Estimates, from a fitted model

Each compound, then its ML-estimated E_g [eV]
La5As2S9Cl2.97I0.03: 2.88
Al2GeO5: 7.10
Cs2SCl6: 2.74
BaZnGeS4 (Ama2): 3.53
Cu0.46Co2.54O4: 0.98
NbCu2.1Ag0.9Se4: 2.09
Ho(InS2)3: 1.19
Rh0.5025Ga0.1675S2: 1.33